Estimates from a network trained on simulations for possibly hypothetical materials.

| crystal | space group | theory | compression modulus [GPa] |
|---|---|---|---|
| CrScN2 | I41/amd | ML-DFT (r2SCAN) | 236 |
| CuNTi₂ | P6₃/mmc | ML-DFT-PBEsol | 174 |
| AgAsO₅Ti | P1 | ML-DFT (r2SCAN) | 88 |
| CuLa₇MnN₂Se₄ | P4/mmm | ML-DFT (r2SCAN) | 76 |
| BaSn(AsO4)2 | P2/m | ML-DFT (r2SCAN) | 57 |
| HLa₂N₅W₂ | Amm2 | ML-DFT (r2SCAN) | 201 |
| B₁₂Sc₅Zr₂ | Immm | ML-DFT (r2SCAN) | 192 |
| AgCl₄Nd | C2/c | ML-r2SCAN+rVV10 | 37.4 |
| Al₃Cr₂Ir₉Ru₂Y₂ | I4/mmm | ML-DFT (r2SCAN) | 228 |
| Sn3SeS2 | P42/mmc | ML-DFT (r2SCAN) | 48.1 |
| GeN₃O₃ReSc₂ | P1 | ML-r2SCAN+rVV10 | 192 |
| IrSc₃ | Pnma | ML-DFT (r2SCAN) | 86 |